Estimated by a model fitted to DFT

zinc-blende GaAs (space group F-43m), interstitial H next to interstitial Li by ML-predicted HSE06 -> pairing energy (isolated defects minus complex) for Fermi level at the conduction band minimum 0.8 eV
monoclinic HfO2 (space group P21/c), B on Hf's site next to Fe on Hf's site by ML-predicted HSE06 -> pairing energy (isolated defects minus complex) for B_Hf^{•} + Fe_Hf^{•} -> (B_Hf–Fe_Hf)^{••} 0.46 eV
4H-silicon carbide, complex formed by palladium incorporated on the carbon sublattice and a potassium interstitial defect by ML-predicted HSE06 -> pairing energy (isolated defects minus complex) for Pd_C′ + K_i^{•} -> (Pd_C–K_i)^{×} 0.93 eV
beta-gallium oxide (space group C2/m), complex formed by beryllium incorporated on the gallium sublattice and an oxygen-on-gallium antisite defect by ML-HSE06 -> pairing energy (isolated defects minus complex) for Be_Ga^{×} + O_Ga^{•} -> (Be_Ga–O_Ga)^{•} 1.14 eV
m-zirconia, complex formed by barium incorporated on the zirconium sublattice and niobium incorporated on the zirconium sublattice by estimated HSE06 -> pairing energy (isolated defects minus complex) for neutral defects 2.58 eV
bixbyite indium oxide, complex formed by tungsten incorporated on the indium sublattice and a potassium interstitial defect by estimated HSE06 -> pairing energy (isolated defects minus complex) for W_In^{•••} + K_i^{•} -> (W_In–K_i)^{••••} -1.01 eV
diamond cubic silicon (space group Fd-3m), complex formed by substitutional selenium and a hydrogen interstitial defect by ML-predicted HSE06 -> pairing energy (isolated defects minus complex) for Se_Si^{×} + H_i^{•} -> (Se_Si–H_i)^{•} 1.77 eV
α-Al2O3 (space group R-3c), Li on Al's site next to Ti on Al's site by ML-predicted HSE06 -> pairing energy (isolated defects minus complex) for Li_Al^{•} + Ti_Al^{•} -> (Li_Al–Ti_Al)^{••} -0.01 eV